# Output of a DFT surrogate for possibly hypothetical materials (not first-principles results)

Calculations on Sr2MgPd4P3 (P-4m2, no. 115) with ML-r²SCAN yield an ε2 at 0.5 eV excluding the intraband (Drude) term of 53.